Approximate values: calculated results with some random noise added.

Checked the approximate HSE06 + SOC electron barrier from the first layer into the second layer for the In0.6875Ga0.3125As–InAs0.25P0.75 heterointerface, strained to InP (001) and got 0.3 eV.
This section concerns diffusion of the Ti_W-Va_W complex in W, whose diffusion activation energy Q in approximate r2SCAN meta-GGA is 5.78 eV.
The approximate PBE0 functional places the transition level (−3/−4) above Ev for a vacant Zn site complexed with a vacant Zn site in InGaZnO4 (P2/m, no. 10, ordered mixed crystal) (remark: v_Zn–v_Zn(-4) may not be converged; v_Zn–v_Zn can rearrange into a lower defect) at 2.50 eV.
With exchange and correlation described by approximate r2SCAN meta-GGA, the binding energy of the complex (positive if bound) for Na_Zn′ + Zn_i^•• -> (Na_Zn–Zn_i)^• for a Zn interstitial complexed with a Na substitutional on Zn in ZnO (remark: Na_Zn–Zn_i(+1) has rearranged away from the named sites; a level of Na_Zn may be missing) is 2.13 eV.
For the barrier to migration along the (0 0 1) plane of diffusion of the O_Se-Va_Se complex in bulk 2H-WSe2 (neutral), approximate r2SCAN meta-GGA yields about 3.40 eV.
Within approximate r2SCAN meta-GGA, the impurity segregation energy (interface minus bulk Si0.75Ge0.25) for Tl_Ge or Tl_Si at the interface between Si and the Si0.75Ge0.25(001) substrate (1.66·10¹⁴ at./cm²) (remark: the alloy is an ordered stand-in) comes to about 0.03 eV.
With exchange and correlation described by approximate HSE06 hybrid DFT, the transition level (+5/+3) below Ec for Cu in an interstitial position complexed with a N substitutional on O in alpha-Al2O3 (R-3c, no. 167) (remark: N_O–Cu_i(+5) may not be converged) is about 7.93 eV.
